Estimated by a model fitted to DFT

With surrogate r2SCAN+rVV10, we obtain for a rhombohedral MgPdF6(0001)/SiO2(101) [P41212] junction an interface separation energy of 1.5 J/m².
Calculations on an α-Ta(110)/hexagonal SrAg5(11-21) junction with surrogate r2SCAN+rVV10 yield an interface separation energy of 2.7 J/m².
Calculations on a D03-ordered Fe3Al(111)/cubic AgBr(100) junction with surrogate r2SCAN+rVV10 (remark: this method failed a lab check: work of separation) yield an interface separation energy of 1.7 J/m².
With surrogate r2SCAN+rVV10, we obtain for a monoclinic CuAl(001)/tetragonal Cs2HgO2(001) junction (remark: this method failed a lab check: work of separation) an interface separation energy of 0.5 J/m².